## As3 B1 Co6 Sr1 in P2/m, #10
ML-DFT-r2SCAN results
reflectance at 450 nm: 46 %

## Ag1 Nb16 Ni2 Pd3 Zr2 in P312, #149
ML-DFT-r2SCAN results
reflectance at 450 nm: 62 %

## Mo1 Pd2 Ta1 in Pnma, #62
ML-DFT-r2SCAN results
reflectance at 450 nm: 56 %

## O9 Sc1 Sr3 Ti2 in P3̄m1, #164
ML-DFT-r2SCAN results
reflectance at 450 nm: 13 %

## Pr1 Sc5 Sn6 in Immm, #71
ML-DFT-r2SCAN results
reflectance at 450 nm: 49 %

## B4 Hf5 O1 in Immm, #71
ML-DFT-r2SCAN results
reflectance at 450 nm: 43 %

## As3 Co6 Ge1 Sr1 in P6̄m2, #187
ML-DFT-r2SCAN results
reflectance at 450 nm: 47 %

## O2 Pt1 Sc1 in R3̄m, #166
ML-DFT-r2SCAN results
reflectance at 450 nm: 33 %

## La2Cd7Ga5Pd2Au2 in P-3m1
ML-DFT-r2SCAN results
reflectance at 450 nm: 58 %

## Cu2 Ir6 La4 Mg1 Ti5 in R3̄m, #166
ML-DFT-r2SCAN results
reflectance at 450 nm: 47 %

## Y4MgAg3 in Pmmm
ML-DFT-r2SCAN results
reflectance at 450 nm: 42 %

## Ca1 Pd1 Sr2 in Pnma, #62
ML-DFT-r2SCAN results
reflectance at 450 nm: 46 %

## Hg1 O1 Pt1 in P4/nmm, #129
ML-DFT-r2SCAN results
reflectance at 450 nm: 43 %

## Al1 Au2 Ba2 in C2/c, #15
ML-DFT-r2SCAN results
reflectance at 450 nm: 52 %

## Ba1 Ga2 Zn2 in I4/mmm, #139
ML-DFT-r2SCAN results
reflectance at 450 nm: 52 %

## Ca8 Pd2 Sb1 in C2/m, #12
ML-DFT-r2SCAN results
reflectance at 450 nm: 39 %

## Ag8 In28 Na2 Sn2 Ti7 in C2/m, #12
ML-DFT-r2SCAN results
reflectance at 450 nm: 64 %

## InPd3Al2 in P4/mmm
ML-DFT-r2SCAN results
reflectance at 450 nm: 41 %

## Ga5 Mg3 Sr4 in P6₃/mmc, #194
ML-r2SCAN+rVV10 results
reflectance at 450 nm: 59 %

## FeSc in Cmmm
ML-DFT-r2SCAN results
reflectance at 450 nm: 49 %

## Cu8 Ni2 Zn1 in C2/m, #12
ML-DFT-r2SCAN results
reflectance at 450 nm: 60 %

## Sr3Cu2Ge4 in C2/m
ML-DFT-r2SCAN results
reflectance at 450 nm: 39 %

## Y3Mg2Pd3Cd in Amm2
ML-DFT-r2SCAN results
reflectance at 450 nm: 48 %

## Ge3 Pd1 Pt4 Tb2 in P4̄m2, #115
ML-DFT-r2SCAN results
reflectance at 450 nm: 42 %

## Ga1 Se6 Sn4 in Cc, #9
ML-DFT-r2SCAN results
reflectance at 450 nm: 39 %

## As3 Ga2 Ge3 in Cmcm, #63
ML-DFT-r2SCAN results
reflectance at 450 nm: 45 %

## Cr2 Cu4 Pt3 in P1̄, #2
ML-DFT-r2SCAN results
reflectance at 450 nm: 59 %

## B2 Co2 Ru1 Sm1 in Cmmm, #65
ML-DFT-r2SCAN results
reflectance at 450 nm: 49 %

## Ga6 Pr1 in P4/nbm, #125
ML-DFT-r2SCAN results
reflectance at 450 nm: 64 %

## RuIr2Ga3 in P-3m1
ML-DFT-r2SCAN results
reflectance at 450 nm: 45 %

## Ag2 In2 Mg1 Rh2 Zr1 in P4̄m2, #115
ML-DFT-r2SCAN results
reflectance at 450 nm: 50 %

## Mg2 N1 Zn6 in Fm3̄m, #225
ML-DFT-r2SCAN results
reflectance at 450 nm: 68 %